Surrogate-model predictions

1. ε-Ni3N(10-11)/orthorhombic ruthenium diboride (001) interface: estimated r2SCAN+rVV10 work of separation 5.01 J/m²
2. hexagonal titanium diboride (10-11)/hexagonal cadmium(0001) interface: estimated r2SCAN+rVV10 work of separation 1.59 J/m²
3. Im-3m Mo(110) on Im-3m Nb(110): estimated r2SCAN+rVV10 work of separation 5.02 J/m²
4. P4/nmm CaHI(001) on P4/nmm PrOCl(001): estimated r2SCAN+rVV10 work of separation 0.37 J/m²
5. 4H silicon carbide (10-10)/orthorhombic zinc chloride (110) interface: estimated r2SCAN+rVV10 work of separation 1.24 J/m²
6. tetragonal tantalum arsenide (001)/orthorhombic Ti6Ge5(110) interface: estimated r2SCAN+rVV10 work of separation 3.56 J/m²
7. orthorhombic SrSn(010)/cubic iron(110) interface: estimated r2SCAN+rVV10 work of separation 1.75 J/m²
8. orthorhombic yttrium monosilicide (001)/titanium dioxide (101) [I4_1/amd] interface: estimated r2SCAN+rVV10 (remark: this method failed a lab check: work of separation) work of separation 1.28 J/m²